tetragonal Au3IrMo2Co2 in I4/mmm, #139; ML-r²SCAN; permittivity at 633 nm (ε1) -6.1
orthorhombic ScLa3As4 in Cmmm, #65; ML-r²SCAN; permittivity at 633 nm (ε1) 8.8
trigonal Au7PbCu28USr7 in P-3m1, #164; ML-r²SCAN; permittivity at 633 nm (ε1) -9.0
Ti3V8Te22 in Fm-3m; ML-r2SCAN+rVV10; permittivity at 633 nm (ε1) 8.7
tetragonal Ru2FeTaC in P4/mmm, #123; ML-r²SCAN; permittivity at 633 nm (ε1) 17.9
hexagonal Bi3Zr2La3 in P63/mcm, #193; ML-r²SCAN; permittivity at 633 nm (ε1) 3.6
tetragonal GaPdScGe2 in I-4m2, #119; ML-r²SCAN; permittivity at 633 nm (ε1) 1.8
rhombohedral Rh3IrCu15Ta3 in R-3m, #166; ML-r²SCAN; permittivity at 633 nm (ε1) -4.0
monoclinic Sn2Cu3Ga8Al3Sc14 in Cm, #8; ML-r²SCAN; permittivity at 633 nm (ε1) 0.0
tetragonal Pt3HfSc2 in P4/mmm, #123; ML-r²SCAN; permittivity at 633 nm (ε1) -6.8
trigonal Ga2Au2CaSr in P-3m1, #164; ML-r²SCAN; permittivity at 633 nm (ε1) -6.2
HfAuTe in P-62m; ML-r²SCAN; permittivity at 633 nm (ε1) 10.1
monoclinic Zn2Ag4Sr3 in C2/m, #12; ML-r²SCAN; permittivity at 633 nm (ε1) -10.5
trigonal Pt6IrCu2Ga2 in P3, #143; ML-r²SCAN; permittivity at 633 nm (ε1) -6.8
monoclinic GaAu2Ge2 in C2/m, #12; ML-r²SCAN; permittivity at 633 nm (ε1) -11.9
orthorhombic Zn2La in Imma, #74; ML-r²SCAN; permittivity at 633 nm (ε1) -5.1
orthorhombic Mg8In3Co4AgGe2Pd6 in Fmmm, #69; ML-r²SCAN; permittivity at 633 nm (ε1) -6.4
tetragonal Ni15TaLa4Se5S32 in I4mm, #107; ML-r²SCAN; permittivity at 633 nm (ε1) 6.1
orthorhombic Zn5Ni in Cmmm, #65; ML-r²SCAN; permittivity at 633 nm (ε1) -7.1
Y2CuGa2Ge in P-6m2; ML-r²SCAN; permittivity at 633 nm (ε1) -0.9
tetragonal Zn2CuPd9 in P4/mmm, #123; ML-r²SCAN; permittivity at 633 nm (ε1) -11.4
hexagonal Pd6YAs4 in P-6m2, #187; ML-r²SCAN; permittivity at 633 nm (ε1) -2.0
monoclinic Ti5Hf5B2C7 in C2/c, #15; ML-r²SCAN; permittivity at 633 nm (ε1) 6.0
orthorhombic CoPt3Ba2 in Pmm2, #25; ML-r²SCAN; permittivity at 633 nm (ε1) 5.8
Sr5Li4Sb10 in Immm; ML-r2SCAN+rVV10; permittivity at 633 nm (ε1) 2.8
orthorhombic RhLa2S in Cmcm, #63; ML-r2SCAN+rVV10; permittivity at 633 nm (ε1) 1.7
orthorhombic VTaHf in Cmcm, #63; ML-r²SCAN; permittivity at 633 nm (ε1) -0.6
trigonal Al3In4AgMg2 in P3m1, #156; ML-r²SCAN; permittivity at 633 nm (ε1) -33.8
monoclinic VIr2Mg8 in C2/m, #12; ML-r²SCAN; permittivity at 633 nm (ε1) -6.2
monoclinic Y4Cu4Si8Ir3Pd in Cm, #8; ML-r²SCAN; permittivity at 633 nm (ε1) -0.2
tetragonal Nb3Ge2WAu2 in I4/mmm, #139; ML-r²SCAN; permittivity at 633 nm (ε1) 5.8
orthorhombic Zr2MnLaN4 in Cmcm, #63; ML-r²SCAN; permittivity at 633 nm (ε1) 5.2